monoclinic Sb2AsS2(20-1) grown on monoclinic Ga2O3(100) by ML-r2SCAN+rVV10 (remark: this method failed a lab check) -> work of separation (WoS) 0.37 J m-2
tetragonal O7 Sc2 Zr2 (No. 141) by ML-DFT (r2SCAN) -> valence-band hole effective mass 2.05 m0
F-43m BeSe(110) on R-3m RbErS2(10-14) by ML-r2SCAN+rVV10 with HSE06 band edges (remark: 4f levels left out) -> VBO (BeSe relative to RbErS2) 0.09 eV
monoclinic Bi1 Li5 O5 (No. 12) by ML-DFT (r2SCAN) -> high-frequency dielectric constant ε∞ (r2SCAN) 3.67
orthorhombic Co1 Se2 (No. 58), (011) face by ML-DFT (r2SCAN) -> surface energy γ 0.54 J m-2
Ti3Ga/Si(111) metal-semiconductor junction, with Ga segregation by ML-r2SCAN with HSE06 band edges (remark: this method failed a lab check) -> φBn 0.39 eV
cubic Ac2 Mn1 Ni1 O6 (No. 225) by ML-r2SCAN+U, with HSE06's ε∞ -> εs 24.2
AlLa gate on a-HfO2, interfacial oxygen 4.5 nm⁻² by ML-DFT (r2SCAN) (remark: a learned potential made the glass; this method failed a lab check) -> effective work function 3.33 eV
NaCaGaF6 (P-31c), at 300 K by ML-DFT (r2SCAN) -> lattice contribution to thermal conductivity in the isotopically pure limit 2.63 W/m-K
amorphous HfSiAlON (21.2 at.% Hf, 13.3 at.% Si, 4.7 at.% Al, 30.4 at.% O and 30.4 at.% N) by ML-r2SCAN+rVV10 (remark: a learned potential made the glass) -> mass density 7.10 g cm⁻³
cubic Ga2 Ni6 Tm3 (No. 229) by ML-DFT (r2SCAN) -> plasma energy ħω_p 2.15 eV
rock-salt HoAs(100) contact to monoclinic YTaO4(010) by ML-r2SCAN+rVV10 with HSE06 band edges (remark: this method failed a lab check; 4f levels left out) -> φBn 0.76 eV
triclinic Al1 Cs4 F15 Tl2 Yb2 (No. 1) by ML-DFT (r2SCAN) -> average electron effective mass 48 m0
monoclinic Dy3 Fe1 Ge3 (No. 12), (001) face by ML-r2SCAN+rVV10 -> vacuum work function 3.22 eV
amorphous Ta33Si29Sc26Y12 oxynitride with 26% N by an ML model of a learned potential -> mass density 5.36 g cm⁻³
tetragonal Al3 Cu4 Sc1 (No. 123) by ML-DFT (r2SCAN) -> plasma energy ħω_p 5.61 eV
CaSnO3/Sr0.5Pb0.5HfO3 grown on NaTaO3(001) by an ML model of a dielectric-dependent hybrid + SOC (remark: this method failed a lab check) -> VBO (CaSnO3 relative to Sr0.5Pb0.5HfO3) -1.68 eV
cubic Ir3Ge7(110) contact to monoclinic Ta2O5(100) by ML-r2SCAN+rVV10 with HSE06 band edges (remark: this method failed a lab check) -> φBn 0.58 eV
β-SiB3, Si-site Al (Al_Si) by ML-DD-RSH-CAM (remark: further charges may be stable) -> transition level ε(0/-) measured from the VBM 1.10 eV
Y2HfN2Se2 (P-1) by ML-r2SCAN, averaged at 300 K, over all directions -> ⟨mh*⟩ 0.65 m0
amorphous B:H (38 at.% H, mass density 1.766 g cm⁻³) by ML-r2SCAN+rVV10 (remark: a learned potential made the glass) -> elastic modulus 146 GPa
KGa2V6N9 (P-6m2) by ML-DFT (r2SCAN) -> shear modulus G 127 GPa
orthorhombic Al2 Ba1 Ir1 (No. 63) by ML-DFT (r2SCAN) -> direction-averaged coefficient of linear thermal expansion (CLTE) at 300 K 10.5 10⁻⁶/K
Pt3Sn(111) in contact with Cu2O(111) (cuprite structure) by ML-r2SCAN+rVV10 (remark: this method failed a lab check) -> interfacial cleavage energy 1.90 J m-2
rhombohedral O24 P6 Sn1 Ti4 (No. 148) by ML-DFT (r2SCAN) -> valence-band hole effective mass 11.0 m0
monoclinic Cr1 O6 Sb1 Sc1 (No. 9), 300 K by ML-r2SCAN+U -> lattice contribution to thermal conductivity in the isotopically pure limit 10.2 W/m-K
rhombohedral Ca1 Cd1 O14 Sm2 Te3 (No. 166) by ML-DFT (r2SCAN) -> average electron effective mass 0.42 m0
Dy5Ga2Sn9 (Immm), (105) surface by ML-DFT (r2SCAN) -> surface energy γ 0.79 J m-2
amorphous As-S-Se (39 at.% S and 22 at.% Se, balance As) by an ML model of a learned potential -> mass density 3.42 g cm⁻³
tetragonal Ag1 Cd2 In1 S4 (No. 121), S-site C (C_S) by ML-r2SCAN+rVV10 with HSE06 band edges (remark: further charges may be stable) -> transition level ε(0/-) measured from the VBM 1.17 eV
amorphous Si-doped ZrO2 (5 cation % Si) by ML-r2SCAN+rVV10 (remark: a learned potential made the glass) -> mass density 5.37 g cm⁻³
orthorhombic Au1 Ni9 (No. 65), (001) face by ML-DFT (r2SCAN) -> vacuum work function 4.72 eV